Values estimated by a neural network for known or invented materials:

Ti2Zn2FeCuAu2 in C2221 was studied in ML-r2SCAN meta-GGA, where its stiffness coefficient c44 equals 69.4 GPa.
Within ML-r2SCAN meta-GGA, YPdGe in Pnma is found to have a stiffness coefficient c44 of 65.4 GPa.
C13H12Te2 in P2_12_12 was studied in ML-r2SCAN+rVV10, where its stiffness coefficient c44 equals 5.6 GPa.
BaCaSeS in R3m was studied in ML-r2SCAN+rVV10, where its stiffness coefficient c44 equals 38.4 GPa.
Within ML-r2SCAN meta-GGA, Sc9In3C9N5 in P4/nmm is found to have a stiffness coefficient c44 of 54.0 GPa.
Within ML-r2SCAN meta-GGA, LaRhSb in P-62m is found to have a stiffness coefficient c44 of 40.5 GPa.
Within ML-r2SCAN+rVV10, YSc2S3N in P-1 is found to have a stiffness coefficient c44 of 44.6 GPa.
Within ML-r2SCAN+rVV10, SrZn2Hg2Bi2As4 in P-1 is found to have a stiffness coefficient c44 of 17.5 GPa.
Within ML-r2SCAN+rVV10, LaBiOS2 in P4/nmm is found to have a stiffness coefficient c44 of 12.5 GPa.
Within ML-r2SCAN+rVV10, Ca5Al2As6 in Pbam is found to have a stiffness coefficient c44 of 38.4 GPa.
Within ML-r2SCAN meta-GGA, MgAg4Zn in C2/m is found to have a stiffness coefficient c44 of 42.8 GPa.
Ba2Cu2Ge2Se5 in C2/m was studied in ML-r2SCAN meta-GGA, where its stiffness coefficient c44 equals 18.9 GPa.
Mg2IrSi2 in C2/m was studied in ML-r2SCAN meta-GGA, where its stiffness coefficient c44 equals 51.7 GPa.
Y2Sc4Te6Se2S in P2_1 was studied in ML-r2SCAN meta-GGA, where its stiffness coefficient c44 equals 27.4 GPa.
LaTe3 in Cmcm was studied in ML-r2SCAN+rVV10, where its stiffness coefficient c44 equals 14.9 GPa.
Within ML-r2SCAN+U+rVV10, PdOBr in Pmmn is found to have a stiffness coefficient c44 of 9.6 GPa.
Within ML-r2SCAN meta-GGA, Ni9Sn2S2 in I-4m2 is found to have a stiffness coefficient c44 of 66.1 GPa.
Y4SbTe3 in Cmmm was studied in ML-r2SCAN+rVV10, where its stiffness coefficient c44 equals 32.0 GPa.
Within ML-r2SCAN+U, BaV(MnO3)2 in R-3 is found to have a stiffness coefficient c44 of 19.2 GPa.
Within ML-r2SCAN+U, CrHfTaS6 in R-3 is found to have a stiffness coefficient c44 of 23.2 GPa.
Fe3W2MoB4 in Amm2 was studied in ML-r2SCAN meta-GGA, where its stiffness coefficient c44 equals 204.0 GPa.
NpCr9Ga7S26 in P-6m2 was studied in ML-r2SCAN meta-GGA, where its stiffness coefficient c44 equals 36.5 GPa.
VCo2Ni2Pt5 in Cmcm was studied in ML-r2SCAN meta-GGA, where its stiffness coefficient c44 equals 124.7 GPa.
CaMn13Cu9RhO42 in P4_2nm was studied in ML-r2SCAN+U, where its stiffness coefficient c44 equals 100.1 GPa.